# Properties predicted by machine learning for materials that may not exist (not first-principles results)

Calculations on La6ZnGa6Cu3Au2 in Pn-3 with ML-DFT-r2SCAN yield a shear-wave speed c$_{s}$ of 2.01 km/s.

With ML-r²SCAN+rVV10, we obtain for HfBi4 in P4/mcc a shear-wave speed c$_{s}$ of 1.25 km/s.

Calculations on As21 Lu3 Mg18 Rh35 in P3m1, no. 156 with ML-DFT-r2SCAN yield a shear-wave speed c$_{s}$ of 2.74 km/s.

Calculations on the Gd-Mg-Ir compound Gd$_{2}$Mg$_{3}$Ir$_{2}$ in Cmmm, no. 65 with ML-DFT-r2SCAN yield a shear-wave speed c$_{s}$ of 1.96 km/s.